Estimates, from a fitted model

# ML-estimated atomic volume [Å³]; ML-estimated highest Raman-active frequency [cm-1]; ML-estimated Young's modulus [GPa]
Ag2SbH9Si2S3N2, 14.39 2402 25.3
GaMg6H4SI3N2, 19.81 1756 40.1
SrLiBSe0.12S2.88, 20.3 870 54
InTlCl6, 26.9 313 21.5
VLiH4SO4, 11.06 2691 31.2
Tb5H8 (space group C2/m, No. 12), 13.39 1039 125
Nd2Li3Sb3O9, 14.74 686 78
CeSiAu, 22.2 297 117
K2SbBr6, 33.7 214 15.6
Nb2Rb3SbSe11 (space group Cc, No. 9), 29.8 318 24.6
Al2H4P2S2O9F2, 10.92 2701 83
AlKPO4F, 12.09 1128 121
Cd2P2H4Se9, 22.2 1681 26.5
Zr3P2, 18.34 377 185
BSr6NO10, 14.76 1402 82
ZrV1.8Co0.2, 16.73 310 94
Se9Br6F2, 29.0 418 15.2
LaO9Pb3SbTi, 14.20 758 124
Si6H5C3OF, 12.82 2421 54
Ni2Li2SrN2, 14.11 795 108
BaDy3C, 29.1 320 58
IrSnSe4, 22.6 249 67
NiCsAs3S3C3, 24.7 1429 22.5
P2H18TeC6Cl4 (space group P21/c, No. 14), 12.70 3106 10.8